Machine-learning estimates, not calculations

Formula, Method, Work of separation [J/m²]
orthorhombic Al2TiO5 (010) on top of trigonal MgBe2N2 (10-11), ML-estimated r2SCAN+rVV10, 0.86
hexagonal ThIr5 (0001) on top of rhombohedral MoB2 (10-14), ML-estimated r2SCAN+rVV10, 4.36